These notes report only estimates from a machine-learned model of what the named methods would give, not calculations or measurements. Some random noise has been added.

The ML-estimated hybrid DFT (HSE06) value of the binding energy (positive if they attract) (between neutral defects) for sulfur in an interstitial position neighboring bromine on the oxygen site in quartz-type germanium dioxide is 2.9 eV.
In this work, the E_b (positive if bound) for neutral defects for a vacancy of Sr next to interstitial H in tetragonal SrTiO3 (I4/mcm) at the ML-estimated hybrid DFT (HSE06) level is about 3.66 eV.
Going by ML-estimated hybrid DFT (HSE06), the binding energy (positive if they attract) (between neutral defects) for the Mn-Ru pair (Mn_Ge–Ru_i) in rutile germanium oxide should be 3.6 eV.
Applied to the Pt–In complex (Ptᵢ–In_Ga) in beta-gallium oxide (C2/m), ML-estimated hybrid DFT (HSE06) gives the binding energy (neutral pair from neutral constituents, positive means attraction) as 0.1 eV.
Checked the ML-estimated hybrid DFT (HSE06) pair binding energy (positive means attraction) for neutral pair from neutral constituents for a Ti_i-F_O pair in α-quartz GeO2 and got 0.0 eV.
If you need the binding energy (positive if they attract) (between neutral defects) for B on Zn's site next to Br on Te's site in ZnTe (F-43m), ML-estimated hybrid DFT (HSE06) gives 0.63 eV.
ML-estimated hybrid DFT (HSE06) | the Zr-Ag pair (Zr_Hf–Ag_i) in m-HfO2 | binding energy (positive if they attract) (between neutral defects) | about 1.1 eV
For the defect binding energy (pair and separate parts all uncharged, positive means bound) for a single P atom replacing W and a single Cr atom replacing W on neighbouring sites in monolayer WSe2, the ML-estimated hybrid DFT (HSE06) value is 1.23 eV.
If you need the E_b (neutral pair from neutral constituents, > 0 is attractive) for a F–Ni defect pair (F_S–Ni_Zn) in zinc-blende ZnS, ML-estimated hybrid DFT (HSE06) gives about 1.29 eV.
